Estimated by a model fitted to DFT

We ran surrogate r2SCAN+rVV10 on ZrRu(100) deposited on MgO$_2$H$_2$(0001) (remark: this method failed a lab check: work of separation) and found that its work of separation is 0.91 J/m².